- Li₅Nb₅Rh₅Tl₂In₃ (C2, no. 5): ML-r²SCAN+rVV10 modulus of rigidity 67 GPa
- Ti₀.₈₆Zn₀.₁₄O₁.₈₆ glass: ML-r²SCAN with HSE06's shift (remark: a learned potential made the glass; this method failed a lab check) predicted Tauc gap 4.01 eV
- Ba₄CuGe₂O₇ (P1̄, no. 2): ML-r2SCAN meta-GGA modulus of rigidity 27.7 GPa
- Zn₀.₇₃Al₀.₁₇Ti₀.₁O₁.₁₈₅ glass: ML-r²SCAN with HSE06's shift (remark: a learned potential made the glass; this method failed a lab check) predicted Tauc gap 3.16 eV